{"formula": "HfPdSe2", "sg": "P2_1/c", "xc": "ML-r2SCAN+rVV10", "heat of formation [eV/atom]": -1.1}
{"formula": "AlAs/In0.25Ga0.75As0.3125P0.6875 heterojunction, pseudomorphic on GaAs(001)", "xc": "ML-HSE06 + SOC", "remark": "this method failed a lab check", "conduction band offset (In0.25Ga0.75As0.3125P0.6875 relative to AlAs) [eV]": 0.0}
{"formula": "(-111)-oriented CaCdCuO8P2 surface", "sg": "P-1", "xc": "ML-r2SCAN+U", "surface formation energy [J/m²]": 0.7}
{"formula": "Rh/amorphous Al2O3 interface, with 2 O/nm² at the interface", "xc": "ML-DFT (r2SCAN)", "remark": "a learned potential made the glass; this method failed a lab check", "EWF [eV]": 5.3}
{"formula": "Fm-3m TiN(100) on P-3m1 AgScSe2(0001)", "xc": "ML-r2SCAN+rVV10 with HSE06 band edges", "remark": "this method failed a lab check", "electron Schottky barrier [eV]": 0.4}
{"formula": "Ag(O2)F", "sg": "P21", "case": "(102) surface, from the bulk band edges", "xc": "ML-hybrid DFT (HSE06)", "ionization potential (IP) [eV]": 7.3}
{"formula": "(11-2)-oriented BeO3SrZn surface", "sg": "Cc", "xc": "ML-r2SCAN+rVV10", "surface formation energy [J/m²]": 1.2}
{"formula": "Cu2ZnGeS4(001) covered by AlGa3N4(010) [wurtzite (11-20)]", "xc": "ML-r2SCAN+rVV10 with HSE06 band edges", "valence band offset (AlGa3N4 relative to Cu2ZnGeS4) [eV]": -0.6}